| compound | symmetry | system | theory | remark | ionization potential (IP) [eV] |
|---|---|---|---|---|---|
| (112̄0) BaGaAlO₄ surface | #173 | from the bulk band edges | ML-HSE06 | - | 7.44 |
| Si4P6N12Se | I-43m | (110) surface, from the bulk band edges | ML-HSE06 | - | 7.84 |
| (010) yttrium oxide surface | #12 | from the bulk band edges | ML-HSE06 | - | 5.54 |
| (101) C₁₄H₁₁NO₃ surface | #4 | from the bulk band edges | ML-r²SCAN | - | 5.75 |
| (331) beta-lead fluoride surface | - | from the bulk band edges | ML-r²SCAN | - | 6.75 |
| (010) Ba₂ZnSb₂ surface | #72 | from the bulk band edges | ML-HSE06 | - | 3.14 |
| (011) C₂H₆F₃NOSi surface | #14 | from the bulk band edges | ML-HSE06 | - | 8.41 |
| (111̄) M'-europium orthotantalate surface | - | from the bulk band edges | ML-HSE06 | - | 8.16 |
| (110) Ba₂LaAgF₈ surface | #139 | from the bulk band edges | ML-r²SCAN | - | 5.49 |
| (001) Li₈Ta₂O₉ surface | #2 | from the bulk band edges | ML-r²SCAN | - | 5.63 |
| (101̄1) CsU₃TlPtO₁₂ surface | #166 | from the bulk band edges | ML-r²SCAN+U | - | 5.69 |
| (101̄1) CaMg₂Sb₂ surface | #164 | from the bulk band edges | ML-HSE06 | - | 3.96 |
| (101) Ho(TeO₃)Br surface | #62 | from the bulk band edges | ML-r²SCAN | 4f levels left out | 7.50 |
| (310) KBa₄Sb₃O₁₂ surface | #229 | from the bulk band edges | ML-r²SCAN | - | 4.66 |
| (101̄0) copper(I) bromide surface | #186 | from the bulk band edges | ML-r²SCAN+rVV10 | - | 5.05 |
| (001) Tc(AsO₃)₂·2H₂O surface | #14 | from the bulk band edges | ML-r²SCAN+rVV10 | - | 6.61 |